the HfN(100)/monolayer MoSi2N4 contact was studied in ML-r2SCAN+rVV10 with HSE06 band edges (remark: this method failed a lab check), where its φBn equals -0.1 eV.